ML-hybrid DFT (HSE06) gives a N-on-B antisite defect in Mg2BN2Cl (space group C2/c) (remark: further charges may be stable) an acceptor ionization energy (0/-1) of 3.7 eV.
ML-DD-RSH-CAM gives an O vacancy in BaV8O21 (space group P-1) (remark: further charges may be stable) an acceptor ionization energy (0/-1) of 3.2 eV.
ML-hybrid DFT (HSE06) predicts that Sb at the Ge position in Ca2GeSiN4 (space group I-4) (remark: further charges may be stable) has an acceptor ionization energy (0/-1) of 3.4 eV.
ML-r2SCAN with HSE06 band edges predicts that P at the Si position in NaSi (space group C2/c) (remark: further charges may be stable) has an acceptor ionization energy (0/-1) of 1.3 eV.
ML-DD-RSH-CAM predicts that Te on Br's site in Cu3P4S3Br3 (space group Pnma) (remark: further charges may be stable) has an acceptor ionization energy (0/-1) of 2.0 eV.
ML-DD-RSH-CAM predicts that Li at the Be position in BeCN2 (space group I-42d) (remark: further charges may be stable) has an acceptor ionization energy (0/-1) of 1.6 eV.
ML-r2SCAN with HSE06 band edges gives a H interstitial in C (space group Fd-3m) (remark: further charges may be stable) an acceptor ionization energy (0/-1) of 3.5 eV.
ML-r2SCAN with HSE06 band edges predicts that a Ta-on-Ag antisite defect in Ag3TaSe4 (space group P-43m) (remark: further charges may be stable) has an acceptor ionization energy (0/-1) of 2.2 eV.
ML-r2SCAN with HSE06 band edges gives Zn at the In position in In3AlP4 (space group P-43m) (remark: further charges may be stable) an acceptor ionization energy (0/-1) of 0.1 eV.
ML-r2SCAN with HSE06 band edges predicts that P on Ga's site in InGa3P4 (space group P-43m) (remark: further charges may be stable) has an acceptor ionization energy (0/-1) of 1.8 eV.
ML-hybrid DFT (HSE06) predicts that Nb at the Th position in ekanite (Ca2ThSi8O20) (remark: further charges may be stable) has an acceptor ionization energy (0/-1) of 6.0 eV.
ML-r2SCAN with HSE06 band edges gives the C self-interstitial in Ca7Si2As14C15 (space group I4/mcm) (remark: further charges may be stable) an acceptor ionization energy (0/-1) of 0.6 eV.
ML-r2SCAN with HSE06 band edges gives the N self-interstitial in C2H8INS (space group P21/c) (remark: further charges may be stable) an acceptor ionization energy (0/-1) of 2.2 eV.
ML-r2SCAN with HSE06 band edges predicts that the Zr self-interstitial in Ca6ZrO8 (space group Fm-3m) (remark: further charges may be stable) has an acceptor ionization energy (0/-1) of 5.3 eV.
ML-r2SCAN with HSE06 band edges predicts that N at the S position in MgZnS2 (space group Pmc21) (remark: further charges may be stable) has an acceptor ionization energy (0/-1) of 1.0 eV.
ML-DD-RSH-CAM gives Li at the Zn position in ZnSc2O4 spinel (remark: further charges may be stable) an acceptor ionization energy (0/-1) of 1.4 eV.